These calculated values have been blurred a little, so none is exact

Within approximate HSE06, F on the O sublattice and Al on the Ga sublattice on neighbouring sites in monoclinic Ga2O3 is found to have a binding energy (positive if they attract) (between neutral defects) of -0.41 eV.
Within approximate HSE06, a complex of F substituting for O and a Sc_Hf substitution in monoclinic HfO2 [P21/c] is found to have a binding energy of the pair in charge state 0 of 0.21 eV.
Within approximate HSE06, the P_Si substitutional defect directly beside a single F interstitial in 4H-SiC [P63mc] is found to have a pair binding energy (P_Si(+1) + F_i(+1) → P_Si–F_i(+2)) of -0.48 eV.
A nearest-neighbor pair of interstitial nickel and germanium replacing a silicon atom in silicon was studied in approximate HSE06 (remark: Ge_Si–Ni_i(0) is lower with its parts further apart), where its binding energy evaluated at mid-gap equals -0.02 eV.
The 1NN complex of the S_N substitutional defect with the B_Ga substitutional defect in wurtzite GaN was studied in approximate HSE06, where its binding energy (positive if they attract) (Fermi level at the valence band's top) equals 0.94 eV.
Within approximate HSE06, a Ga_Si substitution paired with interstitial H in SiGe, ordered as zinc blende (the real alloy is random) is found to have a binding energy (attraction positive) for Ga_Si(-1) + H_i(-1) → Ga_Si–H_i(-2) of -0.27 eV.
The 1NN complex of Si substituting for Al with Zn occupying one Al site in α-Al2O3 was studied in approximate HSE06, where its fixed-charge binding energy for Si_Al(+1) + Zn_Al(-1) → Si_Al–Zn_Al(0) equals 0.76 eV.
Within approximate HSE06, the Si_Hf-O_i complex in HfZrO4 [Pc] (an ordered alloy) is found to have a binding energy (positive if they attract) (Si_Hf(0) + O_i(-2) → Si_Hf–O_i(-2)) of 1.1 eV.
The O_As-Sn_Ga pair in zinc-blende GaAs was studied in approximate HSE06 (remark: the host may rearrange around O_As(-1)), where its fixed-charge binding energy for O_As(-1) + Sn_Ga(+1) → O_As–Sn_Ga(0) equals 1.14 eV.
Within approximate HSE06, the 1NN complex of the N-on-O substitution with a single Mg atom replacing Cu in cuprite (Cu2O) (remark: Mg_Cu–N_O(0) has rearranged away from the named sites) is found to have a complex binding energy, Mg_Cu(+1) + N_O(-1) → Mg_Cu–N_O(0) of 0.63 eV.